Approximate values: calculated results with some random noise added.

The value we adopt for the approximate DFT-r2SCAN migration barrier (in all three dimensions) of In migration by the vacancy mechanism in C (Fd-3m, diamond-cubic, on C's site, paired with a vacancy of C, charge +1) (remark: At the highest saddle the closed shell isn't the lowest electronic state) is about 11.22 eV.
As for In migration by the interstitial mechanism in CdTe (F-43m, zinc-blende, charge +3) (remark: In r2SCAN a form with the displaced host atom further from the guest, or the host further rearranged, lies up to 0.6 eV below the lowest compact form), the migration barrier (in all three dimensions) with approximate DFT-r2SCAN comes out at 0.81 eV.
Evaluating the migration barrier (in all three dimensions) for calcium diffusing interstitially in bixbyite O₃Sc₂ (#206, 2+ charge state) with approximate DFT-HSE06 gives about 2.64 eV.
According to approximate DFT-r2SCAN, the migration barrier (in all three dimensions) for the palladium–vacancy pair moving on the niobium sublattice in bcc Nb (#229) equals about 1.17 eV.
For reference, the approximate DFT-HSE06 migration barrier (along [0 0 1]) for W migration by the interstitial mechanism in HfO2 (Pca21, polar orthorhombic, charge +6) is about 2.41 eV.
Modelling palladium diffusing interstitially in rhombohedral AlLaO₃ (#167, 2+ charge state) with approximate DFT-HSE06, one finds that the migration barrier (in all three dimensions) is about 3.98 eV.
Entry for phosphorus diffusing interstitially in ordered zinc blende In₀.₅Ga₀.₅As (#115, 1+ charge state): approximate DFT-HSE06 migration barrier (within the (0 0 1) plane) = about 1.25 eV.
Note on the calcium–vacancy pair moving on the scandium sublattice in bixbyite O₃Sc₂ (#206, 4- charge state) (remark: The guest and the vacancy have formal charges of one sign, so they may repel, and be kept together only by the definition): migration barrier (in all three dimensions) with approximate DFT-HSE06 is about 3.05 eV.
Using approximate DFT-r2SCAN, we find that the migration barrier (along [0 0 1]) for antimony diffusing interstitially in β-N₄Si₃ (#176, 1- charge state) is about 0.17 eV.
Q: What is the approximate DFT-HSE06 migration barrier (in all three dimensions) for iron diffusing interstitially in bixbyite O₃Y₂ (#206, 3+ charge state, unpaired electrons: 5)? A: 1.7 eV.
As for Y migration by the vacancy mechanism in Ga2O3 (C2/m, β-phase, on Ga's site, paired with a vacancy of Ga, charge -3) (remark: r2SCAN's barrier changed by +0.34 eV from the smaller supercell to the larger, so it may not be converged in the cell's size; In r2SCAN a form with the empty site further from the guest, or the host further rearranged, lies up to 0.2 eV below the lowest compact form), the migration barrier (along [0 1 0]) with approximate DFT-HSE06 comes out at about 1.89 eV.
System: cobalt diffusing interstitially in zinc blende AsB (#216, 1+ charge state, unpaired electrons: 2); functional: approximate DFT-HSE06; migration barrier (in all three dimensions): 2.13 eV.
In this work, the migration barrier (in all three dimensions) for the calcium–vacancy pair moving on the indium sublattice in zinc blende InP (#216, 4- charge state) (remark: The guest and the vacancy have formal charges of one sign, so they may repel, and be kept together only by the definition) at the approximate DFT-r2SCAN level is 1.92 eV.
Result for tin diffusing interstitially in zinc blende GaP (#216, 2+ charge state), approximate DFT-r2SCAN level, migration barrier (in all three dimensions): 1.21 eV.
The table lists the approximate DFT-r2SCAN migration barrier (within the (0 0 1) plane) for bromine diffusing interstitially in anatase O₂Ti (#141, 1- charge state) as 0.7 eV.
The migration barrier (in all three dimensions) obtained with approximate DFT-r2SCAN for hafnium diffusing interstitially in zinc blende AsGa (#216, 2+ charge state, unpaired electrons: 2) (remark: The search reached its limit of time before it had tried every likely hop, so a lower path is likelier than usual; If the spin changes on the way, to 0 unpaired electrons, the barrier in r2SCAN could be as low as 0.98 eV; If the spin changes on the way, to 0 unpaired electrons, the barrier in HSE06 could be as low as 1.01 eV) is 1.5 eV.
In the approximate DFT-HSE06 description of bromine diffusing interstitially in wurtzite AlN (#186, 1+ charge state) (remark: In r2SCAN another form that isn't compact lies up to 0.2 eV below the one that the barrier counts from), the migration barrier (in all three dimensions) is about 1.85 eV.
